Estimates from a network trained on simulations for materials that may not exist

Calculations on Pt<sub>13</sub>Ru<sub>2</sub>Ta<sub>3</sub>Pu<sub>2</sub> (No. 63) with ML-r2SCAN yield a Pugh's ductility index (B/G) of 2.51. Calculations on Mn<sub>3</sub>P<sub>4</sub>N<sub>4</sub>H<sub>10</sub>O<sub>2</sub>Te<sub>8</sub> (No. 2) with ML-r2SCAN+rVV10 yield a density-of-states mass m<sub>d</sub>* for holes of 3.00 m₀. Calculations on NaICl6 (R-3m) with ML-r2SCAN+rVV10 yield an effective mass of electrons along the crystallographic c axis of 1.17 m₀. With ML-r2SCAN, we obtain for SrIrZnSn2 (P4/nmm) a Drude plasma energy (maximum over directions) of 5.13 eV.